Crystal, Theory, γ_int [J m⁻²]
NiGa/boron phosphide (110) interface, ML-DFT-r2SCAN, 1.64